We used a machine-learned model to estimate what the named method would give for every value below; these are not calculations or measurements. Some random noise has been added.

For the segregation energy per atom (most stable interface position minus a position inside the semiconductor) for interstitial Mn at the Be/SiGe(001) interface (remark: an idealized interface), the ML-predicted DFT (r2SCAN) value is -3.04 eV.
The ML-predicted DFT (r2SCAN) number for the segregation energy (negative when the best interface site is more stable than a site inside the semiconductor) of the Pd_i defect at the interface of WNi4 on Ge(111) (remark: an idealized interface) is -1.90 eV.
In the case of the Mo_i defect at the junction of AuCu3 and Si(001) (remark: an idealized interface), the segregation energy from ML-predicted DFT (r2SCAN) is -1.1 eV.
Density functional theory with ML-predicted DFT (r2SCAN) puts the bulk-to-interface segregation energy for a substitutional In atom in the interfacial region of Mg/Si(111) (remark: an idealized interface) at about -1.71 eV.
Here the best-site segregation energy (interface minus semiconductor interior) for one Sb atom in place of a host Si atom at the Tm/SiGe(001) interface (remark: an idealized interface) is given by ML-predicted DFT (r2SCAN) as -1.4 eV.
System: substitutional P at the interface of NbC (rock salt) on SiGe(110) (remark: an idealized interface); functional: ML-predicted DFT (r2SCAN); energy of segregation (dopant at the optimal interface site minus dopant in the semiconductor): -1.47 eV.
What does ML-predicted DFT (r2SCAN) give for the segregation energy of a substitutional Zn atom at the interface of Si(110) with an overlayer of Hf4CuSi4 (remark: an idealized interface)? about -2.1 eV.
Within the ML-predicted DFT (r2SCAN) approximation, the segregation energy (minimum dopant energy over interface sites minus its energy within the semiconductor) for N occupying one Si site located at the Si(001)/SiO2 boundary (remark: an idealized interface; a learned potential made the glass) takes the value about -2.0 eV.
The value we adopt for the ML-predicted DFT (r2SCAN) interface segregation energy (referenced to the dopant inside the semiconductor, negative if the best interface site attracts it) of a single Be atom replacing Si where FeB4 (relaxed from COD 1512396) meets Si(110) (remark: an idealized interface) is about -1.99 eV.
